Surrogate-model predictions

Crystal; System; Theory; Binding energy (positive if they attract) (Mn_i(0) + Na_i(+1) → Mn_i–Na_i(+1)) [eV]
α-Al2O3; interstitial Na next to an extra Mn atom between lattice sites; ML-HSE06; 0.34